Values estimated by a neural network:

Q: What does ML-DFT-r2SCAN give for Ba2Sr6Ga21Cu3Ge8 in Cm, monoclinic?
A: The net magnetization is 0.000 μB per atom.